These calculated values have been blurred a little, so none is exact

1. silicon, one Zn atom in place of a host Si atom in the first coordination shell of the Si interstitial: approximate HSE06 (remark: Zn_Si–Si_i(+1) has rearranged away from the named sites) binding energy (positive if they attract) (Fermi level at mid-gap) 3.89 eV
2. HfO2 [Pca21], N_O-H_i complex: approximate HSE06 E_B (neutral) 4.5 eV
3. baddeleyite (ZrO2), nearest-neighbor pair of F in place of one O atom and Al at a Zr site: approximate HSE06 energy gain upon Al_Zr(-1) + F_O(+1) → Al_Zr–F_O(0) 0.41 eV
4. hexagonal GaN, complex of one Si atom in place of a host Ga atom and one Li atom in place of a host Ga atom at nearest-neighbour separation: approximate HSE06 binding energy at E_F = mid-gap 1.41 eV